Estimates, from a fitted model

For each compound: ML-estimated band gap [eV]; ML-estimated total thermal conductivity [W/m·K]
BaLa2NiO5 2.3 2.2
Gd(GaS2)3 2.8 1.2
BeAl1.8Ga0.2O4 8.4 19
CsSnBr1.16Cl1.84 2.3 0.66
SrAg4Sb4Te6Se3 0.53 0.35
H2CIF (P2_1, No. 4) 4.5 1.3
KLu0.4Nd0.6S2 3.7 2.6
Bi2Te0.7Se2.3 0.27 1.0
GaAs0.7Bi0.3 0.39 6.2
Mo0.56W0.44Se2 1.6 25
Ba2La0.2Y0.8InSe5 2.3 0.68
Fe0.9Pr0.1PO4 2.7 4.7
CsLaSi0.2Ge0.8S4 3.6 0.9
CrNbO1.6S2.4 1.1 4.0
RbCd4In5Se12 1.7 1.1
BaBeBiF 0.79 2.5